All values below are estimates from a machine-learned model of what the named method would give, not calculations or measurements. Some random noise has been added.

The ML-predicted r2SCAN+rVV10 data give the relaxed adhesion energy (work per area to split the interface, minimized over which surface keeps the impurity) for the Au(111)-on-FeSi-structured CoSi(110) interface carrying 6.2e14 S atoms per square centimetre (remark: this method has passed no lab check, and failed one on pairs that react) as 0.8 J m-2.
The ML-predicted r²SCAN value of the relaxed work of separation for TaN(10-11) (ε-TaN type) covered first with an amount of B equivalent to 1.05 ML and then with Ag(111) (remark: not checked against measurements) is about 0.75 J m-2.
Estimated impurity-modified work of separation for the Au(001)/Ru-ended caesium chloride-structured RuSi(111) interface with 0.18 ML of O (remark: not checked against measurements) (ML-predicted r²SCAN): 1.7 J m-2.
The ML-predicted r²SCAN data give the film-substrate work of separation (including relaxation, with the impurity remaining on the surface where it is more stable) for Cr(110) bonded to anti-CdI2-structured Ta<sub>2</sub>C(01-11) with N at 1/3 monolayer coverage in between (remark: not checked against measurements) as 3.6 J m-2.
In ML-predicted r2SCAN+rVV10, the interfacial work of separation associated with a layer of Cr(110) on a substrate of A-type sesquioxide-structured La<sub>2</sub>O<sub>3</sub>(0001) with 4.7e14 O atoms per square centimetre sandwiched between them (remark: this method failed a lab check: a work of adhesion's change between two substrates) is 1.6 J m-2.
